Estimates for ideal, clean interfaces

[ML-r2SCAN+rVV10] Ta(110) (Im3̄m)/TiAl(110) (P4/mmm) stack: work of separation per unit area = 4.09 J/m2
[ML-r2SCAN+rVV10] LuS(100) (Fm3̄m)/Ba₄As₂O(001) (I4/mmm) stack (remark: this method failed a lab check: work of separation): work of separation per unit area = 0.66 J/m2
[ML-r2SCAN+rVV10] NbO(100) (Pm3̄m)/AgGaS₂(101) (I4̄2d) stack (remark: this method failed a lab check: work of separation): work of separation per unit area = 1.99 J/m2
[ML-r2SCAN+rVV10] PbBr₂(001) (Pnma)/Al₂Ge₂O₇(100) (C2/c) stack: work of separation per unit area = 0.42 J/m2
[ML-r2SCAN+rVV10] F-43m BAs(111)A on Fm-3m K2PtCl6(111): work of separation per unit area = 1.14 J/m2
[ML-r2SCAN+rVV10] Cu₃Sn(100) (Pmmn)/HfSe₂(0001) (P3̄m1) stack (remark: this method failed a lab check: work of separation): work of separation per unit area = 0.47 J/m2
[ML-r2SCAN+rVV10] NbIr(110) (P4/mmm)/SrUO₄(011̄2) (R3̄m) stack (remark: this method failed a lab check: work of separation): work of separation per unit area = 2.25 J/m2
[ML-r2SCAN+rVV10] PrPt₂(111) (Fd3̄m)/ScPd₃(111) (Pm3̄m) stack: work of separation per unit area = 3.24 J/m2
[ML-r2SCAN+rVV10] TiSi₂(111) (Fddd)/CdO(100) (Fm3̄m) stack (remark: this method failed a lab check: work of separation): work of separation per unit area = 1.62 J/m2
[ML-r2SCAN+rVV10] WN(0001) (P6̄m2)/CoAl(110) (Pm3̄m) stack: work of separation per unit area = 5.52 J/m2
[ML-r2SCAN+rVV10] Im-3m W(111) on P-3m1 HfTe2(0001): work of separation per unit area = 1.49 J/m2
[ML-r2SCAN+rVV10] Ni(111) (Fm3̄m)/YH₂(111) (Fm3̄m) stack: work of separation per unit area = 2.7 J/m2
[ML-r2SCAN+rVV10] Al₅C₃N(0001) (P6₃/mmc)/SiO₂(101) (I4̄2d) stack: work of separation per unit area = 1.49 J/m2
[ML-r2SCAN+rVV10] AlSb(110) (F4̄3m)/Bi₂OS₂(001) (P4/nmm) stack: work of separation per unit area = 0.36 J/m2
[ML-r2SCAN+rVV10] Li₃PO₄(100) (Pnma)/Cu₂ZnSiS₄(110) (Pmn2₁) stack: work of separation per unit area = 0.39 J/m2
[ML-r2SCAN+rVV10] Y(0001)/HfO₂(1̄11) (baddeleyite structure) (remark: this method failed a lab check: a work of adhesion's change between two substrates): interface separation energy = 1.95 J/m2
[ML-r2SCAN+rVV10] Ru(101̄1) (P6₃/mmc)/ZnS(100) (F4̄3m) stack (remark: this method failed a lab check: work of separation): work of separation per unit area = 2.49 J/m2
[ML-r2SCAN+rVV10] Im-3m Ir3Ge7(110) on R-3m Sr2NBr(10-14) (remark: this method failed a lab check: work of separation): work of separation per unit area = 1.28 J/m2
[ML-r2SCAN+rVV10] Cmmm BiTi8O7(010) on Fm-3m Li2Te(111) (remark: this method failed a lab check: work of separation): work of separation per unit area = 0.57 J/m2
[ML-r2SCAN+rVV10] CuAl₂(101) (I4/mcm)/TiAl₃(001) (I4/mmm) stack: work of separation per unit area = 2.96 J/m2
[ML-r2SCAN+rVV10] TmIn₃(100) (Pm3̄m)/NbRu(111) (P4/mmm) stack: work of separation per unit area = 3.48 J/m2
[ML-r2SCAN+rVV10] PbZrO₃(001) (Pbam)/SrSnO₃(010) (Pnma) stack: work of separation per unit area = 2.72 J/m2
[ML-r2SCAN+rVV10] Zr₃Ge(100) (P4₂/n)/Sr₃Sn₂O₇(100) (Cmcm) stack (remark: this method failed a lab check: work of separation): work of separation per unit area = 2.01 J/m2
[ML-r2SCAN+rVV10] ScRh₃(100) (Pm3̄m)/CaO(100) (Fm3̄m) stack (remark: this method failed a lab check: work of separation): work of separation per unit area = 1.17 J/m2